formula & functional & result \\
\hline
AlGaN$_{2}$(010) (Pmc2$_{1}$) [wurtzite (10-10)] on top of SnF$_{3}$(100) (Fm-3m) & ML-r2SCAN+rVV10 with HSE06 band edges & valence band offset (AlGaN$_{2}$ relative to SnF$_{3}$) 0.4 eV \\
MgCl$_{2}$(0001) (P-3m1) on top of Si(111) (Fd-3m) & ML-r2SCAN+rVV10 with HSE06 band edges & valence band offset (MgCl$_{2}$ relative to Si) -3.9 eV \\
Lu$_{2}$SiO$_{5}$(20-1) (C2/c) on top of LaLuO$_{3}$(111) (Pnma) & ML-r2SCAN+rVV10 with HSE06 band edges & valence band offset (Lu$_{2}$SiO$_{5}$ relative to LaLuO$_{3}$) -0.7 eV \\
BaTiF$_{6}$(11-20) (R-3m) on top of CuInS$_{2}$(103) (I-42d) & ML-r2SCAN+rVV10 with HSE06 band edges & valence band offset (BaTiF$_{6}$ relative to CuInS$_{2}$) -5.3 eV \\
Bi$_{2}$Se$_{3}$(0001) (R-3m) on top of CuGaS$_{2}$(101) (I-42d) & ML-r2SCAN+rVV10 with HSE06 band edges & valence band offset (Bi$_{2}$Se$_{3}$ relative to CuGaS$_{2}$) -0.3 eV \\
CaS(100) (Fm-3m) on top of LaAsTe(001) (Pnma) & ML-r2SCAN+rVV10 with HSE06 band edges & valence band offset (CaS relative to LaAsTe) -2.0 eV \\
ZnSiN$_{2}$(010) (Pna2$_{1}$) on top of La$_{2}$O$_{2}$Te(102) (I4/mmm) & ML-r2SCAN+rVV10 with HSE06 band edges & valence band offset (ZnSiN$_{2}$ relative to La$_{2}$O$_{2}$Te) -2.0 eV \\
K$_{2}$HgO$_{2}$(110) (I4/mmm) on top of SiO$_{2}$(101) (P4$_{1}$2$_{1}$2) & ML-r2SCAN+rVV10 with HSE06 band edges & valence band offset (K$_{2}$HgO$_{2}$ relative to SiO$_{2}$) 2.4 eV \\
K$_{2}$S(111) (Fm-3m) on top of MoTe$_{2}$(0001) (P6$_{3}$/mmc) & ML-r2SCAN+rVV10 with HSE06 band edges & valence band offset (K$_{2}$S relative to MoTe$_{2}$) 0.3 eV \\
Pnma TlAgTe(100) on P-4m2 AlInAs2(100) [zincblende (110)] & ML-r2SCAN+rVV10 with HSE06 band edges & valence band offset (TlAgTe relative to AlInAs$_{2}$) 0.3 eV \\
La$_{2}$O$_{3}$(01-11) (P-3m1) on top of Ca$_{4}$P$_{2}$O(001) (I4/mmm) & ML-r2SCAN+rVV10 with HSE06 band edges & valence band offset (La$_{2}$O$_{3}$ relative to Ca$_{4}$P$_{2}$O) -2.7 eV \\
P-421m BaTe3(100) on P4/nbm BaAl2Te4(100) & ML-r2SCAN+rVV10 with HSE06 band edges & valence band offset (BaTe$_{3}$ relative to BaAl$_{2}$Te$_{4}$) 0.2 eV \\